Values estimated by a neural network:

Formula	Space group	Case	Method	Remark	Result
Cu8 O16 Pb3(001) surface	P-4	-	ML-RPBE	-	adsorption energy of Cl by RPBE 0.41 eV
NaNbO3/BaSnO3 heterostructure on a (001) SrTiO3 substrate	-	-	an ML model of a dielectric-dependent hybrid with spin–orbit coupling	this method failed a lab check	hole barrier from the first layer into the second 0.41 eV
Be1 Si1 V1	Pnma	interstitial beryllium diffusion, path: the easiest	ML-r²SCAN on a learned potential's paths	-	migration barrier 0.42 eV
As5 Ba9 Se6 Sr4	P-3m1	-	ML-r²SCAN+rVV10	-	formation energy -1.89 eV per atom
N3 Ta1 Ti2	P6_3/mmc	-	ML-r2SCAN	-	estimated band gap 0.00 eV
As2 Ga12 Hg1 Te13	Cm	-	ML-r2SCAN	-	formation energy -0.39 eV per atom
Cu1 In1 S1 Se1	Cc	Mg_{Cu}	ML-HSE06	further charges may be stable	transition level above valence band (+1/0) 0.97 eV
melilite-type Ba2CoSi2O7	-	-	ML-r²SCAN+U	-	electron effective mass 0.72 electron masses
a-As0.11Sb0.06Te0.51Se0.32	-	-	ML-HSE06	a learned potential made the glass	estimated gap without tail states 1.35 eV
Ti2CrRh5B2	P4/mbm	-	ML-r2SCAN	-	shear modulus 109 GPa
KAlO2	P63/mmc	(10-10) surface	ML-r²SCAN+U	-	ionization energy 3.35 eV
La5Si3 on AlGaSb2(001)	-	-	ML-r2SCAN	-	interface energy -1.02 J/m²
SnAs2O7	P21	-	ML-HSE06	-	estimated band gap 4.67 eV
a-Mg0.59Si0.22Ti0.19O1.41	-	-	ML-r2SCAN	a learned potential made the glass	estimated gap with tail states 3.39 eV
O9 Y1 Zr4(130) surface	P1	-	ML-r2SCAN	-	ionization energy 2.98 eV
Ir2Si deposited on ZnO(0001)	-	-	ML-r2SCAN	-	interface energy 0.50 J/m²
Ca5Br2F8	C2/m	-	ML-r²SCAN+U	-	shear modulus 24.7 GPa
PbZrO3/Sr0.5Pb0.5HfO3 on PbHf0.5Sn0.5O3(001)	-	-	an ML model of a dielectric-dependent hybrid with spin–orbit coupling	this method failed a lab check	electron barrier from the first layer into the second 0.78 eV
Li6 O4 Zn1	Cmcm	-	ML-r2SCAN	-	mean lattice thermal conductivity with one isotope of each element at 300 K by the Boltzmann equation in r2SCAN 5.8 W/(m K)
NaSbO3/Ba0.5Ca0.5TiO3 heterostructure on a (001) SrZrO3 substrate	-	-	an ML model of a dielectric-dependent hybrid with spin–orbit coupling	this method failed a lab check	hole barrier from the first layer into the second -0.62 eV
H4 Ir1 O4	I4/m	-	ML-r2SCAN	-	hole mass 4.1 m_e
GaAs channel with an a-Hf0.6Ti0.4O1.45N0.36 dielectric	-	-	ML-r²SCAN with hybrid band edges, after melting in r²SCAN	this method failed a lab check	electron barrier 0.88 eV
a-AlHfSiOxNy (Al:Hf:Si = 72:14:14, O:N = 50:50)	-	-	ML-r²SCAN+rVV10	a learned potential made the glass	formation energy -2.26 eV/atom
B2 Ru2 Si1	I4/mmm	-	ML-PBEsol	-	bulk modulus 290 GPa